According to ML-r2SCAN, Al3CoFe8Ge8 (No. 65) has a bulk modulus of 133 GPa.

At the ML-r2SCAN on a learned potential's paths level, C migration by the vacancy mechanism in C14H13NO6Zn (P-1) (charge: 1, path: the easiest) shows a migration barrier of 1.14 eV.

At the ML-r2SCAN+rVV10 level, Ag2InSe4Te(110) surface (No. 119) shows a surface energy of 0.41 J/m2.

At the ML-r2SCAN level, the C impurity in HCP Co at T = 800 K shows a free energy of segregation to grain boundaries of -0.54 eV.

According to ML-r2SCAN, BaHoLi3O4 (No. 111) has a mean linear thermal expansion at 300 K of 14.7 ppm/K.

At the ML-r2SCAN+rVV10 level, amorphous Co27Te73 (remark: a learned potential made the glass) shows a formation energy of -0.04 eV/atom.

According to ML-r2SCAN, Co-Nb-W metallic glass (9 at.% Nb and 7 at.% W, balance Co) (remark: a learned potential made the glass; the modulus is about 15% above a fully relaxed glass's) has a Young's modulus of 166 GPa.

At the ML-r2SCAN+rVV10 level, ordered InSe0.5S0.5 (No. 187) shows an electron effective mass of 0.135 m_e.